Machine-learning estimates, not calculations

crystal  functional  remark  result
I4/m Nb5Se4(100) grown on Fm-3m NbC(100)  ML-predicted r²SCAN+rVV10  -  work per unit area to separate the interface into two free surfaces 0.62 J m-2
Fddd TiSi2(010) grown on I4/mcm TlInTe2(100)  ML-predicted r²SCAN+rVV10  this method failed a lab check: work of separation  work per unit area to separate the interface into two free surfaces 0.89 J m-2
R-3m Ba3Nb2O8(01-12) grown on P4/nmm BiOCl(001)  ML-predicted r²SCAN+rVV10  -  work per unit area to separate the interface into two free surfaces 0.35 J m-2
Pm-3m KMgF3(110) grown on I-42d ZnSnAs2(110)  ML-predicted r²SCAN+rVV10  -  work per unit area to separate the interface into two free surfaces 0.72 J m-2
Pnma Sr3GeO(100) on Fm-3m PbS(110)  ML-predicted r²SCAN+rVV10  -  work per unit area to separate the interface into two free surfaces 1.17 J m-2
P-3m1 Tm2O2S(01-11) grown on Pnma TlF3(010)  ML-predicted r²SCAN+rVV10  -  work per unit area to separate the interface into two free surfaces 1.32 J m-2
P42/mnm TaO2(110) on Cmc21 SrBi2Ta2O9(110)  ML-predicted r²SCAN+rVV10  this method failed a lab check: work of separation  work per unit area to separate the interface into two free surfaces 1.05 J m-2
Al(001) bonded to Al-terminated Ti2AlC(0001)  ML-predicted r²SCAN+rVV10  this method has passed no lab check, and failed one on pairs that react  reversible work per unit area to separate the interface into two free surfaces 2.19 J m-2
Fm-3m Ir(100) on I-4 ZnAl2Se4(100)  ML-predicted r²SCAN+rVV10  this method failed a lab check: work of separation  work per unit area to separate the interface into two free surfaces 2.39 J m-2
Pm-3m ThRh3(100) grown on C2/m As2Te3(100)  ML-predicted r²SCAN+rVV10  this method failed a lab check: work of separation  work per unit area to separate the interface into two free surfaces 3.42 J m-2
Fm-3m HfN(100) grown on Pm-3m HoMg(100)  ML-predicted r²SCAN+rVV10  -  work per unit area to separate the interface into two free surfaces 2.04 J m-2
Fm-3m Co2FeAl(111) on Pnma ThSe2(101)  ML-predicted r²SCAN+rVV10  this method failed a lab check: work of separation  work per unit area to separate the interface into two free surfaces 1.99 J m-2
P6_3/mmc Er(0001) grown on Fm-3m K2O(110)  ML-predicted r²SCAN+rVV10  this method failed a lab check: work of separation  work per unit area to separate the interface into two free surfaces 1.35 J m-2
Cmcm ZrGe2(010) grown on F-43m CuCl(110)  ML-predicted r²SCAN+rVV10  this method failed a lab check: work of separation  work per unit area to separate the interface into two free surfaces 1.43 J m-2
Fd-3m HfW2(100) grown on Fm-3m Co(111)  ML-predicted r²SCAN+rVV10  -  work per unit area to separate the interface into two free surfaces 4.53 J m-2
CuAu(101) bonded to TaN-terminated ε-TaN-structured TaN(11−21)  ML-predicted r²SCAN+rVV10  this method has passed no lab check, and failed one on pairs that react  reversible work per unit area to separate the interface into two free surfaces 2.55 J m-2
C2/m Ni3Sn4(100) on Fm-3m CaSe(100)  ML-predicted r²SCAN+rVV10  this method failed a lab check: work of separation  work per unit area to separate the interface into two free surfaces 1.21 J m-2
Pm-3m YAg(110) grown on Pnma HfSi(001)  ML-predicted r²SCAN+rVV10  -  work per unit area to separate the interface into two free surfaces 2.33 J m-2
Im-3m Cr(100) on F-43m CdTe(110)  ML-predicted r²SCAN+rVV10  this method failed a lab check: work of separation  work per unit area to separate the interface into two free surfaces 1.23 J m-2
R-3m B6As(01-12) grown on P-3m1 CaMg2Bi2(0001)  ML-predicted r²SCAN+rVV10  -  work per unit area to separate the interface into two free surfaces 1.19 J m-2
Im-3m W(110) on P-3m1 Pd3P2S8(0001)  ML-predicted r²SCAN+rVV10  this method failed a lab check: work of separation  work per unit area to separate the interface into two free surfaces 1.49 J m-2
P4_2/mnm MoO2(101) grown on Pm-3m Ni3Si(111)  ML-predicted r²SCAN+rVV10  -  work per unit area to separate the interface into two free surfaces 2.19 J m-2
Fd-3m MgAl2O4(100) grown on I4/mmm Ba3In2O6(001)  ML-predicted r²SCAN+rVV10  -  work per unit area to separate the interface into two free surfaces 1.99 J m-2
Pm-3m TmIn3(111) on P63/mmc LiO(0001)  ML-predicted r²SCAN+rVV10  this method failed a lab check: work of separation  work per unit area to separate the interface into two free surfaces 3.74 J m-2